Estimates, from a fitted model

Each compound, then its ML-estimated forbidden gap [eV]
V2PdS6 | 0.56
NaVRb₂S₄ | 2.18
Ga₅Dy₃Te₆Se₆ | 1.05
Y₂As₄O₁₃ | 5.13
Rh₂SrO₄ | 1.69
Cu0.105Na0.315Bi2Se3 [R-3m] | 0.60
EuK₅Cs₂F₁₀ [Pnma] | 4.71
Y3BO6 | 5.87
PbTl₄S₃ [P4/ncc] | 0.83
AgNa₂P | 1.24
Fe₂CdS₄ | 0.87
Mn3Be2Bi12Se23 | 0.57
MgO₉Sr₃V₂ | 2.96
Zn₀.₉₂Ca₀.₀₈Te | 2.27
Mg₂GeSe₃ | 2.17
CeSeO | 1.57
Ga0.9In0.1As0.079Sb0.921 | 0.61
Ba₂HoO₆V [Fm-3m] | 2.62
Al₀.₆₈Cd₀.₅₅Sb₀.₄₅Te₀.₃₂ | 1.50
Zn₂PdGe₂S₇ | 2.31
BiCd₆Al₃S₁₂ [P2₁/c] | 2.32
ZnFe₂N₂ | 0.96
HfGe₂S₆ | 2.38
WO₂.₉₄N₀.₀₆ | 2.78